Estimated by a model fitted to DFT

{"compound": "ZnSe", "system": "As on interstitial sites in charge state +3, zinc-blende", "method": "ML-estimated r2SCAN", "energy barrier for diffusion (excluding formation) [eV]": 1.22}
{"compound": "YOF", "system": "mobile interstitial P in the +1 charge state, rhombohedral", "method": "ML-r2SCAN", "migration barrier [eV]": 1.55}
{"compound": "BeO", "system": "Fe substituting Be and migrating via a Be vacancy in charge state -1, wurtzite", "method": "surrogate HSE06", "kinetic barrier to long-range diffusion [eV]": 2.15}
{"compound": "TiSi2", "system": "Bi_Si bound to a nearest-neighbour Si vacancy, C54", "method": "surrogate r2SCAN", "migration energy [eV]": 1.67}
{"compound": "InP", "space_group": "F-43m", "system": "Cl(P) diffusing via V(P), q = +3, zinc-blende", "method": "ML-predicted r2SCAN", "migration barrier [eV]": 2.22}
{"compound": "rutile GeO2", "system": "interstitial Fe, q = 0", "method": "ML-estimated r2SCAN", "migration enthalpy [eV]": 0.39}
{"compound": "SiC", "space_group": "F-43m", "system": "substitutional Au on the Si sublattice diffusing with a Si vacancy, q = +1, 3C", "method": "estimated r2SCAN", "energy barrier for diffusion (excluding formation) [eV]": 4.65}
{"compound": "Ge", "space_group": "Fd-3m", "system": "Fe on the Ge site paired with a Ge vacancy in the 0 charge state, diamond-cubic", "method": "ML-HSE06", "activation energy for migration [eV]": 0.96}
{"compound": "BN", "system": "Re atom at an interstitial site, q = +2, hexagonal", "method": "ML-HSE06", "migration energy [eV]": 0.78}
{"compound": "zinc-blende AlAs", "system": "interstitial Pd atoms [+2]", "method": "ML-r2SCAN", "migration barrier [eV]": 0.71}
{"compound": "Al2O3", "system": "interstitial Ag carrying total charge 0, θ-phase", "method": "estimated HSE06", "rate-limiting migration barrier [eV]": 0.18}
{"compound": "bixbyite Y2O3", "system": "S_O bound to a nearest-neighbour O vacancy [0]", "method": "estimated HSE06", "migration energy [eV]": 2.52}
{"compound": "SiO2", "space_group": "P3221", "system": "Nb migration by the interstitial mechanism, α-quartz, charge +1", "method": "ML-r2SCAN", "diffusion barrier [eV]": 0.95}
{"compound": "ZnTe", "space_group": "F-43m", "system": "migration of interstitial lanthanum, zinc-blende, charge +1", "method": "ML-predicted r2SCAN", "migration barrier [eV]": 1.23}
{"compound": "CaF2", "space_group": "Fm-3m", "system": "Re migration by the vacancy mechanism, fluorite-type, on Ca's site, paired with a vacancy of Ca, charge 0", "method": "ML-estimated HSE06", "migration enthalpy [eV]": 2.93}
{"compound": "GaP", "space_group": "F-43m", "system": "diffusing Sn interstitials [0], zinc-blende", "method": "estimated r2SCAN", "rate-limiting migration barrier [eV]": 1}
{"compound": "bulk 2H-WSe2", "system": "Ni interstitial, q = +2", "method": "ML-HSE06", "diffusion barrier [eV]": 0.9}
{"compound": "Ru", "space_group": "P63/mmc", "system": "Cr hopping via vacancies, hcp, on Ru's site, paired with a vacancy of Ru", "method": "surrogate r2SCAN", "kinetic barrier to long-range diffusion [eV]": 2.16}
{"compound": "HfSiO4", "space_group": "I41/amd", "system": "diffusing Sr interstitials, q = +2, zircon-type", "method": "ML-r2SCAN", "energy barrier for diffusion (excluding formation) [eV]": 0.45}
{"compound": "CoSi2", "space_group": "Fm-3m", "system": "C_Co + V_Co complex, fluorite-type", "method": "ML-estimated r2SCAN", "kinetic barrier to long-range diffusion [eV]": 2.76}
{"compound": "MgO", "system": "interstitial Br atoms [+3], rock-salt", "method": "estimated r2SCAN", "migration barrier [eV]": 2.51}
{"compound": "tetragonal ZrO2", "system": "Pt interstitial [+4]", "method": "ML-HSE06", "energy barrier for diffusion (excluding formation) [eV]": 2.79}
{"compound": "HfO2", "system": "Ru interstitial [+3], monoclinic", "method": "estimated HSE06", "hopping barrier for long-range diffusion [eV]": 3.42}
{"compound": "CdTe", "system": "Cd-site Ba with an adjacent Cd vacancy, q = -2, zinc-blende", "method": "estimated HSE06", "hopping barrier for long-range diffusion [eV]": 1.6}